# Surrogate-model predictions for known or invented materials (not first-principles results)

## In(101) on TiO2-ended BaTiO3(001) (cubic perovskite structure)
ML-r2SCAN+rVV10 with HSE06 band edges results
n-type barrier height: -0.1 eV